We used a machine-learned model to estimate what the named method would give for every value below; these are not calculations or measurements. Some random noise has been added.

With exchange and correlation described by ML-predicted r2SCAN meta-GGA, the segregation energy (energy change on moving the dopant from inside the semiconductor to its most stable interface site) for one Pt atom in an interstitial position at the plane of contact between Zr and Ge(001) (remark: an idealized interface) is -3.3 eV.
Q: What is the ML-predicted r2SCAN meta-GGA segregation energy (dopant energy at the best interface site minus that inside the semiconductor) for an extra Ru atom between lattice sites at the interface between RhGe and Ge(001) (remark: an idealized interface)? A: about -3.1 eV.
Density functional theory with ML-predicted r2SCAN meta-GGA puts the dopant segregation energy (positive if the dopant prefers the semiconductor interior to every interface site) for As on a host lattice site at the plane of contact between Hf3Si2 and Si(001) (remark: an idealized interface) at -1.05 eV.
Note that the ML-predicted r2SCAN meta-GGA solute segregation energy (energy with the dopant at its preferred interface site less that with it in the semiconductor) for Sb occupying one Ge site at the buried interface of TaGe2-covered Ge(110) (remark: an idealized interface) is -1.2 eV.
The energy of segregation (dopant at the optimal interface site minus dopant in the semiconductor) obtained with ML-predicted r2SCAN meta-GGA for interstitial Pt located at the Si(111)/VCoSi (relaxed from COD 8102916) boundary (remark: an idealized interface) is -2.1 eV.
The ML-predicted r2SCAN meta-GGA data give the interface segregation energy (referenced to the dopant inside the semiconductor, negative if the best interface site attracts it) for the Ni_i defect located at the Si(110)/ZrVSi boundary (remark: an idealized interface) as -2.00 eV.
In ML-predicted r2SCAN meta-GGA, the interfacial segregation energy associated with the Au interstitial in the interfacial region of Re/Si(001) (remark: an idealized interface) is about -3.61 eV.
The short answer is that the ML-predicted r2SCAN meta-GGA segregation energy (energy change on moving the dopant from inside the semiconductor to its most stable interface site) for a single B interstitial sitting between the LaSi2 film and the Ge(001) surface (remark: an idealized interface) is -2.9 eV.
If ML-predicted r2SCAN meta-GGA is used for a single Al interstitial at the boundary between Si(001) and a film of Ca (remark: an idealized interface), the resulting segregation energy (best interface site versus semiconductor bulk, negative values favour pile-up) is -2.9 eV.
Next is the a-Al2Si2O7/Ge(001) heterointerface hosting a single Ag interstitial (remark: an idealized interface; a learned potential made the glass), where ML-predicted r2SCAN meta-GGA puts the segregation energy (negative when the best interface site is more stable than a site inside the semiconductor) at -2.1 eV.
ML-predicted r2SCAN meta-GGA | a single Ta interstitial at the plane of contact between NiSi (MnP type) and Ge(001) (remark: an idealized interface) | segregation energy (minimum dopant energy over interface sites minus its energy within the semiconductor) | -2.9 eV
